Estimates only: a machine-learned model predicted what each named method would give, and no value below is a calculation or measurement. Some random noise has been added.

Based on ML-predicted HSE06, the neutral-state binding energy for the first-neighbour pair formed by a single Na interstitial and Ni at a site normally held by Ge in SiGe, ordered as zinc blende (the real alloy is random) is estimated at 1.00 eV.
According to ML-predicted HSE06, the defect binding energy (pair and separate parts all uncharged, positive means bound) for a defect pair in SiGe, ordered as zinc blende (the real alloy is random) with vanadium on the Ge sublattice next to Ni occupying one Si site equals 1.9 eV.
Result for a defect pair in Si (Fd-3m) with As substituting for Si next to Sn at a site normally held by Si, ML-predicted HSE06 level, pair binding energy (neutral charge states, negative if unbound): 0.3 eV.
With exchange and correlation described by ML-predicted HSE06, the total binding energy (energy released on assembling the neutral cluster from isolated neutral defects) for a vacancy whose nearest neighbours include one Al and three Bi in silicon is 6.6 eV.
The ML-predicted HSE06 pairing energy (isolated neutral defects minus neutral pair, positive if bound) for the 1NN complex of Sc substituting for Ge with interstitial C in SiGe is 2.37 eV.
Our ML-predicted HSE06 estimate of the pair stabilization energy (energy saved by combining two neutral defects into a neutral complex) for a complex of the Zr-on-Ge substitution and the Cd-on-Si substitution at nearest-neighbour separation in SiGe, ordered as zinc blende (the real alloy is random) is about 0.9 eV.
For a system consisting of vanadium on the Ge sublattice immediately neighbouring a single Pd atom replacing Ge in germanium, the ML-predicted HSE06 binding energy (neutral pair relative to its separate neutral parts, positive if bound) is 1.53 eV.
The predicted incremental binding energy (separate cluster and interstitial minus the combined complex, all neutral) for silicon containing the Pd interstitial attached to a vacant site bordered by two Ge in substitutional positions, using ML-predicted HSE06, is 3.6 eV.
The short answer is that the ML-predicted HSE06 binding energy (separated minus paired, all defects neutral) for the 1NN complex of Hf on the Si sublattice with the B_i defect in SiGe, ordered as zinc blende (the real alloy is random) is about 1.17 eV.
